Machine-learning estimates, not calculations

According to ML-r2SCAN+rVV10, hexagonal NbN(10-10)/hexagonal Zr<sub>5</sub>Ge<sub>3</sub>(10-10) has a work of separation per unit area of 3.53 J/m^2. At the ML-r2SCAN+rVV10 level, tetragonal TiAl<sub>3</sub>(001)/cubic PbSe(111) (remark: this method failed a lab check: work of separation) shows a work of separation per unit area of 1.48 J/m^2. According to ML-r2SCAN+rVV10, trigonal Ta<sub>2</sub>C(10-10)/D8m V<sub>5</sub>Si<sub>3</sub>(100) has a work of separation per unit area of 5.6 J/m^2. According to ML-r2SCAN+rVV10, P-4m2 AlInAs2(112) [zincblende (110)] on I-42d CdSnAs2(110) has a work of separation per unit area of 1.45 J/m^2. At the ML-r2SCAN+rVV10 level, monoclinic CaGa<sub>4</sub>O<sub>7</sub>(110)/rhombohedral KLaO<sub>2</sub>(10-14) shows a work of separation per unit area of 1.67 J/m^2. According to ML-r2SCAN+rVV10, P63mc CdS(10-10) on R-3m RbYS2(11-20) has a work of separation per unit area of 0.7 J/m^2. According to ML-r2SCAN+rVV10, Im-3m K(100) on I222 Ag2BaSnSe4(001) (remark: this method failed a lab check: work of separation) has a work of separation per unit area of 1.31 J/m^2. According to ML-r2SCAN+rVV10, Y(0001) on MoO2(−101) (tugarinovite structure) (remark: this method has passed no lab check, and failed one on pairs that react) has an interface separation energy of 3.74 J/m^2.